Surrogate-model predictions

- R-3m Sr3P2O8(01-12) on Ia-3 Ho2O3(110): ML-predicted r2SCAN+rVV10 interface separation energy 1.6 J/m^2
- orthorhombic Sr2Nb2O7(010) with an orthorhombic Sb2Se3(101) overlayer: ML-predicted r2SCAN+rVV10 interface separation energy 0.22 J/m^2
- rhombohedral HgIn(10-14) with a hexagonal Zn(0001) overlayer: ML-predicted r2SCAN+rVV10 interface separation energy 1.08 J/m^2
- hexagonal Pt2Si3(10-10) with a cubic Ca(100) overlayer: ML-predicted r2SCAN+rVV10 interface separation energy 2.57 J/m^2
- Pm-3m NbRh3(100) on Cmc21 ZrGeTe4(010): ML-predicted r2SCAN+rVV10 (remark: this method failed a lab check: work of separation) interface separation energy 2.54 J/m^2
- cubic Ti3AlN(100) with a cubic Au(111) overlayer: ML-predicted r2SCAN+rVV10 interface separation energy 3.04 J/m^2
- trigonal Sm2O2S(0001) with an orthorhombic HfTe5(010) overlayer: ML-predicted r2SCAN+rVV10 (remark: this method failed a lab check: work of separation) interface separation energy 0.28 J/m^2
- rhombohedral ZnPdF6(01-12) with a hexagonal NbB2(0001) overlayer: ML-predicted r2SCAN+rVV10 (remark: this method failed a lab check: work of separation) interface separation energy 5.69 J/m^2